Machine-learning estimates for possibly hypothetical materials (not simulated directly):

With ML-r²SCAN+rVV10, we obtain for PaNpNaCsN4 [P1, #1] a formation enthalpy of -1.23 eV per atom. Calculations on HgCu2O4 [I41/a, #88] with ML-r²SCAN+U yield a formation enthalpy of -0.57 eV per atom. With ML-r²SCAN, we obtain for Cl3LaZn3 [Imm2, #44] an estimated energy gap of 0.00 eV. With ML-r²SCAN+rVV10, we obtain for Y11La4Te22 [C2/m, #12] a bulk modulus B of 41.1 GPa.